CeY3Be3S9 [P2/c], (011) surface / ML-DFT-r2SCAN / mean of the two principal surface stresses (tension positive) 0.44 N/m